Neural-network predictions for real and hypothetical materials (not first-principles results)

Q: What does ML-r2SCAN give for 1:2 ordered perovskite barium magnesium tantalate?
A: The mean lattice thermal conductivity with one isotope of each element at 300 K by the Boltzmann equation in r2SCAN is 6.4 W/(m K).

Task: estimate the ML-r2SCAN+rVV10 result for AuTaS3 (Pnma, no. 62) (temperature: 300).
Answer: mean lattice thermal conductivity with one isotope of each element at 300 K by the Boltzmann equation in r2SCAN 5.1 W/(m K)

Q: What does ML-r2SCAN give for Dion–Jacobson layered perovskite CsSr2Nb3O10 (temperature: 300 K)?
A: The isotopically pure lattice thermal conductivity is 3.14 W/(m K).

Task: estimate the ML-r2SCAN+rVV10 result for BaIn2Te4 (Cccm, no. 66) (temperature: 300).
Answer: mean lattice thermal conductivity with one isotope of each element at 300 K by the Boltzmann equation in r2SCAN 1.44 W/(m K)

Q: What does ML-r2SCAN give for BaSc2S4 (C2, no. 5) (temperature: 300 K)?
A: The isotopically pure lattice thermal conductivity is 2.10 W/(m K).

Task: estimate the ML-r2SCAN result for Ni2(AsO3)F (P4bm) (at 300 K).
Answer: isotopically pure lattice thermal conductivity 7.9 W/(m K)

Q: What does ML-r2SCAN give for ScAlTiO5 (P21/c) (at 300 K)?
A: The isotopically pure lattice thermal conductivity is 9.0 W/(m K).

Task: estimate the ML-r2SCAN+U result for FeSiBr6 (R-3, no. 148) (temperature: 300 K).
Answer: isotopically pure lattice thermal conductivity 1.51 W/(m K)

Task: estimate the ML-r2SCAN result for AgMg(SeO3)2 (C2/m).
Answer: mean lattice thermal conductivity with one isotope of each element at 300 K by the Boltzmann equation in r2SCAN 4.3 W/(m K)

Task: estimate the ML-r2SCAN+U+rVV10 result for Co2IBr3 (P2221) (at 300 K).
Answer: isotopically pure lattice thermal conductivity 1.01 W/(m K)

Task: estimate the ML-r2SCAN result for C4H7KO6 (Cc, no. 9).
Answer: mean lattice thermal conductivity with one isotope of each element at 300 K by the Boltzmann equation in r2SCAN 1.08 W/(m K)

Q: What does ML-r2SCAN give for Ca2Sn7O16 (R-3, no. 148) (temperature: 300 K)?
A: The isotopically pure lattice thermal conductivity is 6.4 W/(m K).